These calculated values have been blurred a little, so none is exact

We ran approximate HSE06 on O on S's site next to a vacancy of Mo in 2H-MoS2 [P63/mmc] and found that its transition level above valence band (0/-1) is 0.13 eV.

We ran approximate HSE06 on the C<sub>O</sub>-C<sub>O</sub> associate in monoclinic O<sub>2</sub>Zr [P2<sub>1</sub>/c, #14] (remark: a level of C_O–C_O may be missing) and found that its binding energy (positive if they attract) (C_O(-2) + C_O(0) → C_O–C_O(-2)) is 2.32 eV.

We ran approximate r2SCAN on Sn<sub>i</sub> migration in polar orthorhombic HfO<sub>2</sub> (q = +4) (remark: r2SCAN's barrier changed by +0.41 eV from the smaller supercell to the larger, so it may not be converged in the cell's size) and found that its migration barrier (along [0 0 1]) is 2.37 eV.

When Zr on In's site next to interstitial O in bixbyite In2O3 [Ia-3] is calculated with approximate HSE06, the transition level above valence band (+2/+1) is 1.02 eV.

When the C<sub>N</sub>-P<sub>Si</sub> associate in beta-N<sub>4</sub>Si<sub>3</sub> is calculated with approximate HSE06, the binding energy (positive if they attract) (Fermi level at mid-gap) is 2.03 eV.

When In<sub>i</sub> migration in Si (q = +1) is calculated with approximate r2SCAN, the migration barrier (in all three dimensions) is 1.36 eV.

We ran approximate HSE06 on the Ga<sub>Al</sub>-Zr<sub>Al</sub> associate in corundum (Al<sub>2</sub>O<sub>3</sub>) (remark: some electrons of Ga_Al–Zr_Al(-2) may be the host's own) and found that its transition level above valence band (-1/-2) is 7.23 eV.

When Al on Hf's site next to La on Hf's site in HfZrO4 [Pc] (an ordered alloy) is calculated with approximate HSE06 (remark: the host may rearrange around Al_Hf–La_Hf(0)), the binding energy (positive if they attract) (Al_Hf(0) + La_Hf(0) → Al_Hf–La_Hf(0)) is 1.69 eV.

When the N<sub>C</sub>-O<sub>C</sub> associate in 4H-CSi is calculated with approximate HSE06, the binding energy (positive if they attract) (between neutral defects) is 0.23 eV.

When the O<sub>P</sub>-V<sub>P</sub> associate in gallium phosphide (GaP) is calculated with approximate HSE06 (remark: O_P–v_P(-2) can rearrange into a lower defect; O_P–v_P can rearrange into a lower defect; v_P(-3) can rearrange into a lower defect; v_P can rearrange into a lower defect; a lower state of v_P(-3) may be missing), the binding energy (positive if they attract) (Fermi level at the conduction band's bottom) is 0.63 eV.

We ran approximate r2SCAN on V<sub>Ti</sub>-mediated Ta<sub>Ti</sub> diffusion in titanium nitride (TiN) and found that its migration barrier (in all three dimensions) is 4.92 eV.

We ran approximate HSE06 on the As<sub>N</sub>-F<sub>i</sub> associate in gallium nitride (GaN) (remark: As_N–F_i can rearrange into a lower defect; the host may rearrange around As_N–F_i(+3); F_i can rearrange into a lower defect) and found that its binding energy (positive if they attract) (Fermi level at the valence band's top) is 2.6 eV.

We ran approximate HSE06 on the Zn<sub>Al</sub>-V<sub>Al</sub> associate in aluminum nitride (AlN) (remark: Zn_Al–v_Al can rearrange into a lower defect; v_Al can rearrange into a lower defect) and found that its binding energy (positive if they attract) (Zn_Al(-1) + v_Al(+1) → Zn_Al–v_Al(0)) is 1.12 eV.

When the P<sub>Ge</sub>-H<sub>i</sub> associate in alpha-quartz GeO<sub>2</sub> [P3<sub>1</sub>21, #152] is calculated with approximate HSE06, the binding energy (positive if they attract) (P_Ge(+1) + H_i(+1) → P_Ge–H_i(+2)) is -0.45 eV.

When the F<sub>O</sub>-V<sub>O</sub> associate in beta-Ga<sub>2</sub>O<sub>3</sub> is calculated with approximate HSE06, the binding energy (positive if they attract) (F_O(+1) + v_O(0) → F_O–v_O(+1)) is 0.22 eV.

We ran approximate HSE06 on the Al<sub>Zn</sub>-V<sub>Zn</sub> associate in zinc oxide (ZnO) and found that its binding energy (positive if they attract) (Al_Zn(+1) + v_Zn(0) → Al_Zn–v_Zn(+1)) is 0.62 eV.

When the N<sub>O</sub>-Ti<sub>Mg</sub> associate in magnesium oxide (MgO) is calculated with approximate HSE06, the transition level above valence band (+2/+1) is 0.08 eV.

We ran approximate HSE06 on the N<sub>O</sub>-H<sub>i</sub> associate in sinoite (N<sub>2</sub>OSi<sub>2</sub>) and found that its transition level above valence band (0/-2) is 5.6 eV.

We ran approximate HSE06 on the O<sub>i</sub>-O<sub>i</sub> associate in A-type La<sub>2</sub>O<sub>3</sub> and found that its transition level above valence band (0/-2) is 1.89 eV.

When As on C's site next to a vacancy of C in C [Fd-3m] is calculated with approximate HSE06, the binding energy (positive if they attract) (between neutral defects) is 9.79 eV.

We ran approximate r2SCAN on Hf migration by the interstitial mechanism in SiO2 [P3221] (α-quartz, charge +4) (remark: r2SCAN's barrier changed by +0.37 eV from the smaller supercell to the larger, so it may not be converged in the cell's size) and found that its migration barrier (along [0 0 1]) is 0.84 eV.

We ran approximate HSE06 on Pt<sub>i</sub> migration in ordered crystalline GaInO<sub>4</sub>Zn (q = +2) and found that its migration barrier (along [0 1 0]) is 1.8 eV.

We ran approximate HSE06 on the P<sub>Ge</sub>-V<sub>Si</sub> associate in zincblende GeSi [F-43m, #216] (an ordered alloy) (remark: at or just beyond a band edge in HSE06) and found that its transition level above valence band (-2/-3) is 0.98 eV.

When V<sub>Ga</sub>-mediated Sc<sub>Ga</sub> diffusion in gallium arsenide (GaAs) (q = -3) is calculated with approximate r2SCAN, the migration barrier (in all three dimensions) is 2.01 eV.